Learned estimates of DFT results

compound; symmetry; method; fraction of incident sunlight absorbed by an opaque specimen [%]
Bi15Ni30Y2Yb7; No. 166; ML-r2SCAN; 44.2